ML-r2SCAN+rVV10 with HSE06 band edges gives the cubic Cu₃TaS₄(100)/cubic BaSnO₃(100) interface a VBO (Cu₃TaS₄ relative to BaSnO₃) of 0.69 eV.

ML-r2SCAN+rVV10 with HSE06 band edges gives the tetragonal BaTe₃(101)/half-Heusler VFeSb(110) interface a VBO (BaTe₃ relative to VFeSb) of -0.19 eV.

ML-r2SCAN+rVV10 with HSE06 band edges predicts that the tetragonal Cu₂HgGeS₄(001)/orthorhombic BaCO₃(101) interface has a VBO (Cu₂HgGeS₄ relative to BaCO₃) of 2.06 eV.

ML-r2SCAN+rVV10 with HSE06 band edges gives the rhombohedral KErS₂(101̄4)/monoclinic PbTi₃O₇(001) interface (remark: 4f levels left out) a VBO (KErS₂ relative to PbTi₃O₇) of 1.02 eV.

ML-r2SCAN+rVV10 with HSE06 band edges predicts that the cubic SrTiO₃(100)/monoclinic GaTe(201̄) interface has a VBO (SrTiO₃ relative to GaTe) of -1.61 eV.

ML-r2SCAN+rVV10 with HSE06 band edges gives the cubic LaAlO₃(110)/vacancy-ordered double perovskite Cs₂ZrCl₆(111) interface a VBO (LaAlO₃ relative to Cs₂ZrCl₆) of 1.23 eV.

ML-r2SCAN+rVV10 with HSE06 band edges predicts that the tetragonal NdOBr(001)/tetragonal PrSF(001) interface (remark: 4f levels left out) has a VBO (NdOBr relative to PrSF) of -1.02 eV.

ML-r2SCAN+rVV10 with HSE06 band edges gives the rock-salt KF(100)/rhombohedral SbI₃(101̄1) interface a VBO (KF relative to SbI₃) of -1.78 eV.

ML-r2SCAN+rVV10 with HSE06 band edges predicts that Fm-3m GeTe(110) on Pm-3m BaSnO3(110) has a VBO (GeTe relative to BaSnO₃) of 3.22 eV.

ML-r2SCAN+rVV10 with HSE06 band edges gives Fm-3m Ba2MgWO6(110) on P63/mmc BaAgP(11-20) a VBO (Ba₂MgWO₆ relative to BaAgP) of -3.56 eV.

ML-r2SCAN+rVV10 with HSE06 band edges gives the rhombohedral RbNdO₂(101̄4)/tetragonal CuGaSe₂(110) interface (remark: 4f levels left out) a VBO (RbNdO₂ relative to CuGaSe₂) of -1.13 eV.

ML-r2SCAN+rVV10 with HSE06 band edges gives the cubic RbF(100)/tetragonal InGaSb₂(100) [zincblende (110)] interface a VBO (RbF relative to InGaSb₂) of -4.72 eV.

ML-r2SCAN+rVV10 with HSE06 band edges gives the tetragonal BaTiO₃(210)/orthorhombic PtGeSe(010) interface a VBO (BaTiO₃ relative to PtGeSe) of -1.34 eV.

ML-r2SCAN+rVV10 with HSE06 band edges predicts that the cubic PbSe(100)/zircon-type HfSiO₄(110) interface has a VBO (PbSe relative to HfSiO₄) of 4.68 eV.

ML-r2SCAN+rVV10 with HSE06 band edges predicts that the rock-salt MgO(100)/monoclinic ScTaO₄(110) interface has a VBO (MgO relative to ScTaO₄) of 0.65 eV.

ML-r2SCAN+rVV10 with HSE06 band edges gives the tetragonal CuInSe₂(101)/cubic Ge(100) interface a VBO (CuInSe₂ relative to Ge) of -0.78 eV.

ML-r2SCAN+rVV10 with HSE06 band edges gives I4/m Ba2CaWO6(110) on P-4m2 Ga2AsP(100) [zincblende (110)] a VBO (Ba₂CaWO₆ relative to Ga₂AsP) of -2.73 eV.

ML-r2SCAN+rVV10 with HSE06 band edges predicts that the cubic BaSe(100)/sillenite Bi₁₂SiO₂₀(110) interface has a VBO (BaSe relative to Bi₁₂SiO₂₀) of 1.12 eV.

ML-r2SCAN+rVV10 with HSE06 band edges predicts that the antifluorite Mg₂Si(110)/rhombohedral B₆P(011̄2) interface has a VBO (Mg₂Si relative to B₆P) of 1.62 eV.

ML-r2SCAN+rVV10 with HSE06 band edges gives the cubic SrSe(100)/orthorhombic Ag₂SiO₃(010) interface, lattice match 2 a VBO (SrSe relative to Ag₂SiO₃) of 0.57 eV.

ML-r2SCAN+rVV10 with HSE06 band edges gives the monoclinic Zn₂V₂O₇(021)/tetragonal Ag₂BaGeS₄(110) interface a VBO (Zn₂V₂O₇ relative to Ag₂BaGeS₄) of -3.01 eV.

ML-r2SCAN+rVV10 with HSE06 band edges predicts that the tetragonal SrHBr(001)/cubic SrN₂O₆(110) interface has a VBO (SrHBr relative to SrN₂O₆) of 2.69 eV.

ML-r2SCAN+rVV10 with HSE06 band edges predicts that Pmc21 AlGaN2(100) [wurtzite (11-20)] on Fd-3m Ge(111) has a VBO (AlGaN₂ relative to Ge) of -2.54 eV.

ML-r2SCAN+rVV10 with HSE06 band edges gives the palmierite-type Ba₃V₂O₈(0001)/rhombohedral Bi₂Se₃(0001) interface a VBO (Ba₃V₂O₈ relative to Bi₂Se₃) of -0.07 eV.

ML-r2SCAN+rVV10 with HSE06 band edges predicts that the InSe(0001) (P6̄m2)/SnSe(100) (Pnma) interface has a VBO (InSe relative to SnSe) of -0.92 eV.

ML-r2SCAN+rVV10 with HSE06 band edges gives R-3m Bi2Se3(0001) on Fm-3m Rb2PtCl6(111) a VBO (Bi₂Se₃ relative to Rb₂PtCl₆) of 1.72 eV.

ML-r2SCAN+rVV10 with HSE06 band edges gives the rhombohedral BiFeO₃(112̄0)/rhombohedral Bi₂Se₃(0001) interface a VBO (BiFeO₃ relative to Bi₂Se₃) of -1.19 eV.

ML-r2SCAN+rVV10 with HSE06 band edges gives the cubic Cs₂PtCl₆(111)/TiO₂(110) (P4₂/mnm) interface a VBO (Cs₂PtCl₆ relative to TiO₂) of 0.49 eV.

ML-r2SCAN+rVV10 with HSE06 band edges predicts that the orthorhombic Ag₃PSe₄(010)/cubic GaAs(111)B interface, lattice match 3 has a VBO (Ag₃PSe₄ relative to GaAs) of -0.65 eV.

ML-r2SCAN+rVV10 with HSE06 band edges gives the orthorhombic BaSiO₃(001)/orthorhombic SiSe₂(010) interface a VBO (BaSiO₃ relative to SiSe₂) of -0.30 eV.

ML-r2SCAN+rVV10 with HSE06 band edges predicts that Fm-3m CaS(100) on Pmmm KAuO2(010) has a VBO (CaS relative to KAuO₂) of -1.13 eV.

ML-r2SCAN+rVV10 with HSE06 band edges gives the cubic YN(100)/tetragonal BaTe₃(101) interface, lattice match 3 a VBO (YN relative to BaTe₃) of 0.30 eV.